| crystal | symmetry | method | shear modulus G [GPa] |
|---|---|---|---|
| cubic ordered ZnSe0.75S0.25 | P-43m, no. 215 | ML-DFT-r2SCAN | 31.2 |
| orthorhombic Ti4PdAuGa10 | Pmmm, no. 47 | ML-DFT-r2SCAN | 66 |
| trigonal Li4H6C9N3 | P312, no. 149 | ML-DFT-r2SCAN | 16.3 |
| monoclinic Ca3MgO4 | C2, no. 5 | ML-DFT-r2SCAN | 81 |